# Predictions of a model fitted to DFT for materials that may not exist (not calculations)

With ML-r2SCAN, we obtain for MgZr2W2 (space group #127) an elastic modulus c13 of 99 GPa. With ML-r2SCAN, we obtain for LaW2Al2 (space group #139) an elastic modulus c13 of 86 GPa. Calculations on Sc3AuSi3 (space group C2/m) with ML-r2SCAN yield an elastic modulus c13 of 60 GPa. Calculations on Sn11VO24 (space group Pmm2) with ML-r2SCAN+U and HSE06 yield an elastic modulus c13 of 139 GPa. With ML-r2SCAN+rVV10, we obtain for C24H30O18P6Li2 (space group #2) an elastic modulus c13 of 15 GPa. Calculations on ZnMnIr4Co2 (space group #123) with ML-r2SCAN yield an elastic modulus c13 of 202 GPa. With ML-r2SCAN+rVV10, we obtain for SrMnTlP3S12 (space group #11) an elastic modulus c13 of 16 GPa. With ML-r2SCAN, we obtain for In6PO12 (space group R-3) an elastic modulus c13 of 123 GPa. Calculations on Hf3As2O2 (space group #12) with ML-r2SCAN yield an elastic modulus c13 of 91 GPa. Calculations on BaIn2SnO6 (space group #23) with ML-r2SCAN+rVV10 yield an elastic modulus c13 of 88 GPa. Calculations on Hf2Pd3Sb (space group #99) with ML-r2SCAN yield an elastic modulus c13 of 115 GPa. Calculations on WNi3Pt4 (space group #139) with ML-r2SCAN yield an elastic modulus c13 of 202 GPa.